Surrogate-model predictions

crystal & functional & remark & work of separation [J/m2] \\
\hline
hexagonal Sr (10$\bar{1}$0) on an orthorhombic PdGe (011) substrate & surrogate r2SCAN+rVV10 & - & 2.12 \\
rock-salt NaH (100) on a cubic CsHgF$_3$ (100) substrate & surrogate r2SCAN+rVV10 & - & 1.37 \\
P6/mmm ScB2(10-11) on C2/m BaBiO3(010) & surrogate r2SCAN+rVV10 & this method failed a lab check: work of separation & 3.63 \\
hexagonal Ti$_2$AlC (0001) on a 4H SiC (10$\bar{1}$0) substrate & surrogate r2SCAN+rVV10 & this method failed a lab check: work of separation & 4.63 \\
R-3m KLaO2(0001) on Pmn21 AgCu2PS4(010) & surrogate r2SCAN+rVV10 & - & 0.32 \\
C15 NdMg$_2$ (111) on an α-MoGe$_2$ (001) substrate & surrogate r2SCAN+rVV10 & - & 2.81 \\
rhombohedral RbLaS₂(10-14)/orthorhombic TlAgTe(101) junction & surrogate r2SCAN+rVV10 & - & 0.48 \\
Ta(110) on Ga-ended Ti2GaC(0001) (211 MAX structure) & surrogate r2SCAN+rVV10 & this method has passed no lab check, and failed one on pairs that react & 4.26 \\
P42/mnm RuO2(100) on R-3m TlSbTe2(10-14) & surrogate r2SCAN+rVV10 & this method failed a lab check: work of separation & 1.02 \\
La (001) deposited on YTaO$_4$ ($\bar{1}$11) & surrogate r2SCAN+rVV10 & this method failed a lab check: a work of adhesion's change between two substrates & 1.26 \\
bcc Mo (110) on a rhombohedral Cs$_2$O (10$\bar{1}$4) substrate & surrogate r2SCAN+rVV10 & this method failed a lab check: work of separation & 0.61 \\
Ti (0001) deposited on NiSi$_2$ (111) & surrogate r2SCAN+rVV10 & this method has passed no lab check, and failed one on pairs that react & 3.97 \\
tetragonal ZnSnP$_2$ (110) on a perovskite YScO$_3$ (100) substrate & surrogate r2SCAN+rVV10 & - & 1.29 \\
I4/mmm MoSi2(001) on R-3m Bi3Se4(0001) & surrogate r2SCAN+rVV10 & - & 1.51 \\
fcc Cu (111) on a cubic PdCu$_3$ (111) substrate & surrogate r2SCAN+rVV10 & - & 3.76 \\
L12 Ni$_3$Si (110) on a ferroelectric orthorhombic HfO$_2$ (110) substrate & surrogate r2SCAN+rVV10 & this method failed a lab check: work of separation & 2.79 \\